| Crystal | Method | Unrelaxed separation energy per unit area [J m-2] |
|---|---|---|
| 1L-arsenene/AuAl2(111) interface | ML-r²SCAN+rVV10 | 0.8 |
| 1L-WSe2/In(101) interface | ML-r²SCAN+rVV10 | 0.4 |
| 1L-GeSe/Hf(0001) interface | ML-r²SCAN+rVV10 | 4.5 |
| monolayer Bi2Se3 on Sb(01-12) | ML-r²SCAN+rVV10 | 0.3 |
| 1L-TiS3/Td-WTe2 interface | ML-r²SCAN+rVV10 | 0.3 |
| 1L-ZrNCl/Sb(01-12) interface | ML-r²SCAN+rVV10 | 0.3 |
| 1L-MoSe2/TaSe2 interface | ML-r²SCAN+rVV10 | 0.3 |
| 1L-SnS/Ru(0001) interface | ML-r²SCAN+rVV10 | 2.3 |
| monolayer MoSe2 on Tl(0001) | ML-r²SCAN+rVV10 | 0.5 |
| monolayer SnO on AuAl2(111) | ML-r²SCAN+rVV10 | 0.8 |
| 1L-Bi2Se3/TaS2 interface | ML-r²SCAN+rVV10 | 0.3 |
| monolayer BiOI on Ag(100) | ML-r²SCAN+rVV10 | 0.5 |
| 1L-PtTe2/Pt(110) interface | ML-r²SCAN+rVV10 | 2.2 |
| 1L-SnSe2/Ir(110) interface | ML-r²SCAN+rVV10 | 4.9 |
| monolayer antimonene on Co(10-10) | ML-r²SCAN+rVV10 | 2.3 |
| 1L-MoS2/IrTe2 interface | ML-r²SCAN+rVV10 | 0.3 |